Estimated by a model fitted to DFT

surrogate r2SCAN+rVV10 predicts that a VN(100)/hexagonal C(0001) junction has a work of separation of 0.45 J/m².
surrogate r2SCAN+rVV10 gives MnP-structured NiGe(111) covered by Ca(111) (remark: this method has passed no lab check, and failed one on pairs that react) a work of separation of 2.26 J/m².
surrogate r2SCAN+rVV10 gives P63/mmc Tc(0001) on I4/mcm CuAl2(110) a work of separation of 4.4 J/m².
surrogate r2SCAN+rVV10 gives a Na$_3$P(0001)/SiSe$_2$(010) junction a work of separation of 0.28 J/m².
surrogate r2SCAN+rVV10 predicts that Pm-3m Cu3Au(100) on Fd-3m ZnGa2O4(100) (remark: this method failed a lab check: work of separation) has a work of separation of 1.94 J/m².
surrogate r2SCAN+rVV10 predicts that a TbVO$_4$(100)/Sr$_2$NI(0001) junction has a work of separation of 0.24 J/m².
surrogate r2SCAN+rVV10 gives a Mo$_3$Si(110)/NdMg$_2$(110) junction a work of separation of 3.32 J/m².
surrogate r2SCAN+rVV10 predicts that a PtSi(101)/Pt(100) junction has a work of separation of 3.92 J/m².